Machine-learning estimates, not calculations

At the surrogate HSE06 level, a single C atom replacing O adjacent to an interstitial Cl atom in m-ZrO2 shows a charge-neutral pair binding energy of 1.63 eV.
According to surrogate HSE06, a missing gallium atom paired with a chlorine atom at an interstitial site in zinc-blende GaAs has an energy lowering upon pairing, v_Ga(-3) + Cl_i(+1) → v_Ga–Cl_i(-2) of 2.08 eV.
According to ML-predicted HSE06, the F interstitial adjacent to substitutional Al on the C site in 4H-SiC has a complex binding energy for total charge -2 of 0.05 eV.
At the ML-predicted HSE06 level, Al replacing a Cu atom next to substitutional N on the O sublattice in cuprite Cu2O shows a binding energy with pair and constituents neutral of 1.42 eV.
At the ML-estimated HSE06 level, the 1NN complex of interstitial C with the In-on-Ga substitution in β-Ga2O3 shows a binding energy associated with In_Ga(0) + C_i(0) → In_Ga–C_i(0) of 0.12 eV.
At the ML-estimated HSE06 level, an O_i interstitial beside a K interstitial in germanium shows a neutral binding energy of 0.39 eV.
According to ML-predicted HSE06, interstitial H next to interstitial Na in InGaZnO4 (space group P2/m) (an ordered alloy) has a Fermi-level-dependent binding energy at the conduction band's bottom of -0.16 eV.
At the ML-predicted HSE06 level, a nearest-neighbor pair of a titanium atom occupying a gallium site and fluorine at a nitrogen site in wurtzite GaN (space group P63mc) shows a pair binding energy at total charge +3 of -1.1 eV.
At the surrogate HSE06 level, the In_Mg-N_O complex in rock-salt MgO shows a binding energy for all-neutral constituents of 4.65 eV.
At the surrogate HSE06 level, a complex of substitutional S on the N sublattice and substitutional Zr on the B sublattice in BN (space group F-43m) shows a binding energy associated with S_N(+1) + Zr_B(0) → S_N–Zr_B(+1) of 0.18 eV.
At the ML-predicted HSE06 level, Mo in place of one Ti atom beside F substituting for O in rutile (TiO2) shows a fixed-charge binding energy (q = +3) of -0.13 eV.
At the ML-HSE06 level, a vacancy of C next to interstitial K in diamond shows an equilibrium binding energy at the valence band's top of 2.33 eV.
According to surrogate HSE06, an interstitial W atom next to a single F atom replacing Se in bulk 2H-WSe2 has a binding energy (positive if they attract) (F_Se(0) + W_i(-1) → F_Se–W_i(-1)) of 1.45 eV.
According to estimated HSE06, a vacancy on the N sublattice paired with the V_N defect at nearest-neighbour distance in wurtzite AlN (space group P63mc) has a binding energy (positive if they attract) (Fermi level at the valence band's top) of -2.7 eV.
According to ML-estimated HSE06, the Be_In-C_In complex in zinc-blende InP (space group F-43m) has a neutral complex dissociation energy of 1.62 eV.
According to ML-predicted HSE06, O on Si's site next to P on Si's site in SiGe, ordered as zinc blende (the real alloy is random) has a charge-conserving binding energy for O_Si(0) + P_Si(+1) → O_Si–P_Si(+1) of 0.45 eV.
At the estimated HSE06 level, manganese at a germanium site next to nitrogen replacing an oxygen atom in rutile GeO2 shows a charge-neutral pair binding energy of 0.43 eV.
At the ML-predicted HSE06 level, a complex of substitutional Co on the Si site and the O interstitial at nearest-neighbour separation in silicon shows a binding energy (attraction positive) for Co_Si(-1) + O_i(0) → Co_Si–O_i(-1) of 0.29 eV.
At the surrogate HSE06 level, an extra, interstitial oxygen atom beside a rhenium atom occupying a hafnium site in monoclinic HfO2 shows a fixed-charge binding energy for Re_Hf(0) + O_i(-2) → Re_Hf–O_i(-2) of 0.23 eV.
At the ML-HSE06 level, germanium on the indium site next to lithium replacing an indium atom in bixbyite In2O3 shows a fixed-charge binding energy for Ge_In(+1) + Li_In(-2) → Ge_In–Li_In(-1) of 0.93 eV.
According to ML-HSE06, a complex of P on the S sublattice and interstitial K at nearest-neighbour separation in bulk 2H-MoS2 has a complex binding energy with E_F at mid-gap of 0.54 eV.
According to ML-estimated HSE06, Ba on Zr's site next to interstitial Fe in Hf0.5Zr0.5O2 in hafnia's polar orthorhombic form, with Hf and Zr in alternate (001) planes has a binding energy (positive if they attract) (Ba_Zr(-2) + Fe_i(+2) → Ba_Zr–Fe_i(0)) of 1.13 eV.
According to ML-estimated HSE06, the Cu_Sn-Na_i complex in litharge-type SnO has a binding energy of the neutral pair of 0.95 eV.
At the ML-HSE06 level, a complex of the Ga-on-Sn substitution and Ge occupying one Sn site at nearest-neighbour separation in rutile SnO2 (space group P42/mnm) shows a binding energy at E_F = mid-gap of 0 eV.
According to ML-estimated HSE06, the Na_Si substitutional defect adjacent to a vacant Si site in β-Si3N4 has a binding energy (attraction positive) for Na_Si(-1) + v_Si(0) → Na_Si–v_Si(-1) of 2.92 eV.
At the ML-predicted HSE06 level, a nearest-neighbor pair of Ti in place of one Al atom and Si on the Al site in θ-Al2O3 shows a binding energy for E_F pinned at mid-gap of -0.26 eV.
At the ML-HSE06 level, Te on the O sublattice with the Ta-on-Si substitution as its nearest neighbour in sinoite (Si2N2O) shows a binding energy (positive if they attract) (between neutral defects) of 1.08 eV.
According to estimated HSE06, an interstitial F atom and Si on the O sublattice on neighbouring sites in wurtzite ZnO has a binding energy of the complex formed via Si_O(+4) + F_i(+1) → Si_O–F_i(+5) of 3.58 eV.
At the estimated HSE06 level, Li on the Zn sublattice in the first coordination shell of the Li_Zn substitutional defect in zinc-blende ZnTe shows a binding energy evaluated at the conduction band's bottom of -0.38 eV.
According to ML-HSE06, Br at a site normally held by O and Al occupying one Si site side by side in α-quartz SiO2 has a binding energy of the pair in charge state 0 of 1.83 eV.
According to ML-estimated HSE06, the K_i-O_i pair in cubic GaP has a binding energy (positive if they attract) (Fermi level at the conduction band's bottom) of 0.31 eV.
According to ML-predicted HSE06, a complex of an Al_Y substitution and P in place of one O atom in C-type Y2O3 has a stabilization energy of the pair in Al_Y(0) + P_O(+5) → Al_Y–P_O(+5) of 2.55 eV.